Properties predicted by machine learning for materials that may not exist (not simulated directly):

- LaY3As4O16 (space group C222): ML-r²SCAN α_h 6.5
- Li2TlBi3S6 (space group C2/m): ML-r²SCAN α_h 1.38
- C8H5BrN4 (space group P2_1/c): ML-r²SCAN α_h 4.0
- LaScIn2Se4 (space group P2/m): ML-r2SCAN+rVV10 and r2SCAN α_h 1.12
- BaAl2O4 (space group Fd-3m): ML-r²SCAN α_h 5.4
- La6Al3MoH2N11 (space group P-1): ML-r²SCAN α_h 2.27
- Fr2LiAlF6 (space group Fm-3m): ML-r²SCAN α_h 14.7
- IrAl3P2 (space group P1): ML-r²SCAN α_h 0.35
- Ba3Sc3In23MoO45 (space group C222_1): ML-r²SCAN α_h 6.4
- CsErThS4 (space group R-3): ML-r²SCAN α_h 3.7
- CaGa2Te4S14 (space group Pnma): ML-r²SCAN α_h 2.40
- KGdS2 (space group R-3m): ML-r2SCAN+rVV10 and r2SCAN α_h 2.37
- CsClF4 (space group Immm): ML-r²SCAN α_h 13.6
- Sr2ZnSbAs (space group P2_1/m): ML-r2SCAN+rVV10 and r2SCAN α_h 0.69
- Cu2BaGeS4 (space group I-42m): ML-r²SCAN α_h 1.10
- CaBi6V4O20 (space group P-1): ML-r²SCAN α_h 6.3